Surrogate-model predictions

Cmcm BaPdS2(010) on P3121 BaZnO2(10-10)
functional: estimated r²SCAN+rVV10
work of separation: 1.27 J/m^2